amorphous Ti47Ge42Co11 oxide | ML-r2SCAN+rVV10 (remark: a learned potential made the glass) | formation energy E_f: -2.48 eV/atom
rhombohedral ThAsO4Br (R-3, no. 148), Sm-on-Th substitution | ML-r2SCAN with HSE06 band edges (remark: further charges may be stable; 4f levels left out) | (0/-) charge transition level above the VBM: 0.97 eV
TiN(110)–1L ZrNCl interface | ML-r2SCAN+rVV10 with HSE06 band edges (remark: this method failed a lab check) | n-type SBH: -0.17 eV
monoclinic Zn3NiO4 (Cc, no. 9), temperature: 300 | ML-r²SCAN | directionally averaged lattice thermal conductivity κ_l at 300 K for a monoisotopic composition (Peierls–Boltzmann equation, r2SCAN): 23.9 W/mK
NiAl(110) (Pm-3m)/GeO2(110) (P42/mnm) Schottky contact, coincidence cell 3 | ML-r2SCAN+rVV10 with HSE06 band edges (remark: this method failed a lab check) | n-type SBH: 0.44 eV
rhombohedral Ti2B2N (R-3m, no. 166), neutral Ti vacancy, Ti-rich growth conditions | ML-r²SCAN | formation enthalpy: 4.02 eV
Sr2LaNiAg13P6 (C2/m) | ML-r²SCAN | plasma energy ħω_p: 2.38 eV
rhombohedral FeLaF6 (R-3, no. 148) | ML-PBEsol+U | high-frequency dielectric constant: 2.56
Na3TaO4 (P2/c) | ML-HSE06 | high-frequency dielectric constant: 3.03
TlMnTeO6 (P312), neutral Tl vacancy, Tl-rich | ML-r²SCAN | formation enthalpy: 4.03 eV
tetragonal ZrBa2O4 (I4/mmm, no. 139), (101) surface plane, from the bulk band edges | ML-r²SCAN | ionization energy: 4.20 eV
rhombohedral Hf2ScN (R3m, no. 160), (0001) surface plane | ML-r²SCAN | r²SCAN adsorption energy of H2O: -1.31 eV